Estimates from a network trained on simulations for materials that may not exist (not calculations):

With ML-r²SCAN+rVV10, we obtain for amorphous phosphorus tungsten oxide (P₀.₈₃W₀.₁₇O₂.₅₈₅) (remark: a learned potential made the glass) a density of 3.3 g/cm3. With ML-r²SCAN+rVV10, we obtain for ordered Mg₀.₅Hg₀.₅Te₀.₇₅Se₀.₂₅ (C2) a shear elastic modulus of 14 GPa.